Estimates, from a fitted model

# ML-estimated Debye θ [kelvin]; ML-estimated bulk modulus [GPa]; ML-estimated modulus of elasticity [GPa]; ML-estimated highest Γ-point phonon frequency [wavenumbers]
Li2Pt3Cu | 275 145 150 370
orthorhombic Ba4Rh3O10 [Pbam, orthorhombic] | 306 107 110 667
LaNi3Si | 295 114 130 340
BaP2Ru2 | 322 86 140 412
LiV6Si6 | 657 160 280 519
NaGe2As2 | 245 37.8 52 282
Sr0.552Ba0.368Fe4Sb12.04 | 290 87 120 246
Er2Sc3Ge4 | 334 90 140 274
Ba2GdAl2ClO6 | 356 84 100 845
CaNb4O11 [P6322] | 442 163 140 888
trigonal Ba3CuNb2O9 [P-3m1, trigonal] | 402 136 180 800
DyNi4Ag | 338 145 170 299
YAgGe | 336 93 140 213
NbRe2 | 306 319 280 261
Sr2Sc3(BiO)2 | 245 71 90 440
Mo0.25Ta0.75ReSi | 338 272 330 438